Estimates, from a fitted model

For each compound: ML-estimated band gap [eV]; ML-estimated melting point [K]; ML-estimated mean atomic volume [Å³]
Cs2KSbBr6 is 2.50, 850, 39
KSr2Ta3O10 is 3.79, 1925, 14.2
Zn0.34Cd0.66Ga2O4 is 3.70, 1785, 11.3
Pr2Ge2.5In0.5O0.57N6.43 [P-421m] is 2.82, 1612, 14.3
CdGePbS4 is 2.24, 1093, 24
BaMgS2 is 3.83, 1766, 25
NaEuGeS4 [P2_1, #4] is 1.79, 1100, 24
BaZr0.95Fe0.05O3 is 3.43, 2675, 14.6
BiCl0.12I2.88 is 1.79, 646, 42
Ga0.575Cu0.118Ag0.472Ge0.42S2 is 2.65, 1097, 21
Si0.79Sn0.21 is 0.79, 1206, 23
Sr2CaCrO6 is 1.67, 1865, 13.8
ZnSc2S0.3Se3.7 [Fd-3m, #227] is 1.44, 1620, 23
Co2Ge3O8 [C2/m] is 3.12, 1638, 10.6
CdLa2Se4 is 1.92, 1625, 28
LaSnBiO4 is 2.41, 1531, 16.2
ErBi0.4La0.6S2O9 is 4.94, 1230, 13.6
CsScSn2S6 is 2.16, 1260, 27
TlGa0.6Yb0.4S2 is 2.12, 1197, 25
Mg2Ge0.07Si0.93 is 0.81, 1338, 21
BBrO is 6.35, 446, 21
MgCr2S3.3O0.7 is 1.73, 1777, 17.1
Zn0.92Fe0.08Se is 2.56, 1547, 23
Al0.76In0.24N is 4.03, 2289, 11.5
Rb0.97K0.03SmS2 is 3.64, 1836, 28
K10Cd4Pb4S17 is 2.16, 986, 28
trifluorophosphine is 7.72, 184, 17.5
Sn0.27In0.73Bi2Te4 is 0.29, 837, 33
Sn0.6Sr0.4S is 1.74, 1197, 26
Fe0.95Ru0.05SiP2 [Pna21] is 0.55, 1432, 14.9
rubidium hexafluorotitanate is 5.92, 849, 16.4
Rb2HgTe2 [Pbam, #55] is 2.22, 860, 42